{"formula": "a-Ga43Ge34Si20Sb3 (at.%)", "xc": "ML-HSE06", "remark": "a learned potential made the glass", "predicted bandgap without tail states [eV]": 1.79}
{"formula": "amorphous Si43Mg31Y17Sc9 oxide", "xc": "ML-r²SCAN", "remark": "a learned potential made the glass", "predicted bandgap with tail states [eV]": 4.46}
{"formula": "amorphous Mg52Si34Al14 oxide", "xc": "ML-HSE06", "remark": "a learned potential made the glass", "predicted bandgap with tail states [eV]": 5.21}
{"formula": "a-Si0.63Y0.25Ti0.12O1.507N0.245", "xc": "ML-r²SCAN", "remark": "a learned potential made the glass", "predicted bandgap with tail states [eV]": 2.67}
{"formula": "amorphous Ta59La27Al10Si4 oxide", "xc": "ML-r²SCAN", "remark": "a learned potential made the glass", "predicted bandgap with tail states [eV]": 3.91}
{"formula": "a-Ge7Sb19Se74 (at.%)", "xc": "ML-r²SCAN+D3", "remark": "a learned potential made the glass", "predicted bandgap without tail states [eV]": 1.25}
{"formula": "a-Ga11Ge18Te26S45 (at.%)", "xc": "ML-HSE06", "remark": "a learned potential made the glass", "predicted bandgap without tail states [eV]": 1.86}
{"formula": "a-(Al2O3)0.303(Y2O3)0.21(La2O3)0.168(SiO2)0.319", "xc": "ML-r²SCAN", "remark": "a learned potential made the glass", "predicted bandgap with tail states [eV]": 4.36}
{"formula": "amorphous Si90La10 oxynitride with 15% N", "xc": "ML-r²SCAN", "remark": "a learned potential made the glass", "predicted bandgap with tail states [eV]": 3.65}
{"formula": "a-As39Sb5Te24Se32 (at.%)", "xc": "ML-HSE06", "remark": "a learned potential made the glass", "predicted bandgap without tail states [eV]": 1.70}
{"formula": "a-(Al2O3)0.266(MgO)0.456(SiO2)0.278", "xc": "ML-r²SCAN", "remark": "a learned potential made the glass", "predicted bandgap with tail states [eV]": 4.03}
{"formula": "a-Al0.54Ge0.35Ta0.11O0.987N0.532", "xc": "ML-r²SCAN", "remark": "a learned potential made the glass", "predicted bandgap with tail states [eV]": 2.87}